Machine-learning estimates for real and hypothetical materials (not simulated directly)

ML-r²SCAN+rVV10 with HSE06 band edges run on NiAl(110) deposited on LaScO3(010) finished: ΦBn = 2.77 eV
ML-r²SCAN+rVV10 with HSE06 band edges run on Pd(001) deposited on NaTaO3(001) finished: ΦBn = 0.81 eV
ML-r²SCAN+rVV10 with HSE06 band edges run on In(101) on Ca-ended CaSnO3(010) (orthorhombic perovskite structure) finished: ΦBn = 0.37 eV
ML-r²SCAN+rVV10 with HSE06 band edges run on Au(001) deposited on KCl(001) finished: ΦBn = 3.51 eV